{"formula": "Ca2Ac2O5", "sg": "C2/m", "xc": "ML-r2SCAN", "hole effective mass m_p* [m₀]": 1.94}
{"formula": "ZnSb2F12", "sg": "P-1", "xc": "ML-r2SCAN+rVV10", "hole effective mass m_p* [m₀]": 14.9}